Surrogate-model predictions

With ML-estimated r²SCAN+rVV10, we obtain for a P3̄m1 Co₂AlSi₂(112̄0)/Pm3̄m TiRu(100) junction a separation work of 4.1 J/m^2.

With ML-estimated r²SCAN+rVV10, we obtain for a Pm3̄m HfIr₃(111)/P3̄m1 SrMg₂As₂(0001) junction (remark: this method failed a lab check: work of separation) a separation work of 2.1 J/m^2.

With ML-estimated r²SCAN+rVV10, we obtain for a Pnma NiGe(001)/Fm3̄m Ir(100) junction a separation work of 4.1 J/m^2.

With ML-estimated r²SCAN+rVV10, we obtain for a P3₁21 IrGe₄(0001)/P2₁/c Pd₇Se₂(100) junction a separation work of 2.8 J/m^2.

With ML-estimated r²SCAN+rVV10, we obtain for a Pnma ScAlO₃(100)/Fm3̄m CsF(110) junction a separation work of 0.8 J/m^2.

With ML-estimated r²SCAN+rVV10, we obtain for P63/mmc Ta2AlC(0001) on I-42d CuInS2(103) (remark: this method failed a lab check: work of separation) a separation work of 3.2 J/m^2.

Calculations on Cmcm BaPdS2(010) on I41/amd ScPO4(100) with ML-estimated r²SCAN+rVV10 yield a separation work of 0.9 J/m^2.

Calculations on a C2/m CuAl(101̄)/Pnma Sr₂Ge(010) junction with ML-estimated r²SCAN+rVV10 (remark: this method failed a lab check: work of separation) yield a separation work of 1.8 J/m^2.

Calculations on Pnma YFeO3(100) on Fm-3m CeO2(110) with ML-estimated r²SCAN+rVV10 yield a separation work of 1.7 J/m^2.

Calculations on I4/mcm Co2B(110) on Im-3m Fe(110) with ML-estimated r²SCAN+rVV10 yield a separation work of 4.8 J/m^2.

Calculations on a P6₃/mmc Be(0001)/I4/m Ti₅Se₄(100) junction with ML-estimated r²SCAN+rVV10 yield a separation work of 0.8 J/m^2.

With ML-estimated r²SCAN+rVV10, we obtain for the Cd(0001)/Li₃PO₄(110) interface (remark: this method failed a lab check: a work of adhesion's change between two substrates) an ideal work of separation (W_sep) of 0.4 J/m^2.

Calculations on a Pm3̄m Ni₃Ge(111)/I4₁/a SrAu₂O₄(110) junction with ML-estimated r²SCAN+rVV10 (remark: this method failed a lab check: work of separation) yield a separation work of 2.8 J/m^2.

Calculations on Fm-3m Pd(111) on Pm-3m SrTl(111) with ML-estimated r²SCAN+rVV10 yield a separation work of 2.8 J/m^2.

Calculations on an I4̄2d SiO₂(110)/P3̄m1 MgBe₂N₂(101̄1) junction with ML-estimated r²SCAN+rVV10 yield a separation work of 1.6 J/m^2.

Calculations on P6/mmm YB2(11-20) on Fd-3m TiW(110) [bcc (110)] with ML-estimated r²SCAN+rVV10 yield a separation work of 3.4 J/m^2.

With ML-estimated r²SCAN+rVV10, we obtain for an I4/mcm W₂B(001)/P6/mmm LaZn₅(101̄0) junction a separation work of 3.5 J/m^2.

Calculations on a Fm3̄m Pb(100)/Pm3̄m ThRh₃(111) junction with ML-estimated r²SCAN+rVV10 yield a separation work of 2.6 J/m^2.

With ML-estimated r²SCAN+rVV10, we obtain for P42/mnm TaO2(110) on P-6m2 WC(10-11) a separation work of 2.4 J/m^2.

With ML-estimated r²SCAN+rVV10, we obtain for a P4/nmm CuMnAs(100)/P3̄m1 Li₂CeP₂(101̄1) junction (remark: this method failed a lab check: work of separation) a separation work of 1.2 J/m^2.

Calculations on an I4/mmm Pt₂Si(100)/Fm3̄m SrS(100) junction with ML-estimated r²SCAN+rVV10 (remark: this method failed a lab check: work of separation) yield a separation work of 1 J/m^2.

Calculations on Fm-3m SrSe(100) on Cmcm CaPtO3(011) with ML-estimated r²SCAN+rVV10 yield a separation work of 1.2 J/m^2.

With ML-estimated r²SCAN+rVV10, we obtain for a P3̄m1 Mg₃Sb₂(0001)/P6₃mc ZnS(0001)B junction a separation work of 1.2 J/m^2.

With ML-estimated r²SCAN+rVV10, we obtain for an I4̄2d AgInS₂(101)/I4̄2d CdSiAs₂(101) junction a separation work of 0.6 J/m^2.

Calculations on a Pa3̄ PdAs₂(110)/Pnma LaYO₃(100) junction with ML-estimated r²SCAN+rVV10 (remark: this method failed a lab check: work of separation) yield a separation work of 1.1 J/m^2.

With ML-estimated r²SCAN+rVV10, we obtain for I4/m Ta4N5(100) on P63/mmc AuSn(10-11) a separation work of 2 J/m^2.

With ML-estimated r²SCAN+rVV10, we obtain for an I4₁/amd YSi₂(001)/I4/mmm Gd₂BiO₂(103) junction a separation work of 1.2 J/m^2.

With ML-estimated r²SCAN+rVV10, we obtain for a P6/mmm LaGa₂(101̄2)/Cmcm YGe₃(010) junction a separation work of 2.3 J/m^2.

Calculations on a P4/mbm YB₄(110)/Ibam Ti₆Ge₅(010) junction with ML-estimated r²SCAN+rVV10 yield a separation work of 3.1 J/m^2.

With ML-estimated r²SCAN+rVV10, we obtain for a P6₃/m Nb₃Te₄(101̄0)/Pm3̄m HoTl(110) junction a separation work of 1.7 J/m^2.

Calculations on I4/mmm TaNi2(001) on P-6m2 LiPd(0001) with ML-estimated r²SCAN+rVV10 yield a separation work of 3.4 J/m^2.

With ML-estimated r²SCAN+rVV10, we obtain for I4/mcm CoSn2(101) on P6322 Ni3N(11-21) a separation work of 2.7 J/m^2.